Throughout this document, values are a machine-learned model's estimates of what the named functional would produce, not calculations or measurements. Some random noise has been added.

Within the surrogate HSE approximation, the sequential binding energy (energy with which the preformed neutral cluster holds one further neutral interstitial) for the S_i defect held at a dopant-vacancy complex of composition P3V in silicon-I takes the value about 2.8 eV.
What does surrogate r2SCAN+rVV10 give for the separation energy per unit area (after relaxation, impurity kept on the side that minimizes the energy) of S-terminated Ti₂SC(0001) coated with Sb(0001), with Cl at a dose of 1.4e15 cm^-2 at the boundary (remark: this method has passed no lab check, and failed one on pairs that react)? 0.4 J/m².
Method: surrogate HSE; property: association energy (neutral pair from neutral constituents, isolated defects minus complex); structure: a defect pair of interstitial ruthenium and carbon on the oxygen site in HfO2 (Pca21); value: about 4.87 eV.
In the case of a Ba_Ge-C_Ge pair in diamond-cubic Ge, the E_bind (neutral pair from neutral constituents, positive = bound) from surrogate HSE is 1.4 eV.
Going by surrogate HSE, the binding energy of the complex for neutral pair from neutral constituents (positive means attraction) for a Pt–Te defect pair (Ptᵢ–Te(S)) in 2H-MoS₂ should be about 0.3 eV.
